Compound; Space group; System; Method; Remark; Result
K2LiF3; Immm; -; ML-r2SCAN; -; conduction-band effective mass 0.6 m₀
GeSb2O5; Pnma; -; ML-r2SCAN+rVV10; -; K0 37 GPa
CaSn3MoRu2Au3; P4/mmm; (112) surface; ML-r2SCAN; -; work function 4.3 eV
Nb2MoO8; No. 1; W on the Nb site; ML-r2SCAN with HSE06 band edges; further charges may be stable; transition level ε(0/-1) measured from the VBM 3.4 eV
Rb7Mn2Br11; No. 146; -; ML-r2SCAN+U+rVV10; -; estimated VBM–CBM gap 4.0 eV
La2NiPt7; P-4m2; -; ML-r2SCAN; -; ωp 2.9 eV
Ba2Ge3O8; No. 12; K on the Ba site; ML-DD-RSH-CAM; further charges may be stable; transition level ε(0/-1) measured from the VBM 2.1 eV
aluminum(110)/Ge2ON2(110) interface; -; -; ML-r2SCAN+rVV10 with HSE06 band edges; this method failed a lab check; Schottky barrier to the conduction band 1.0 eV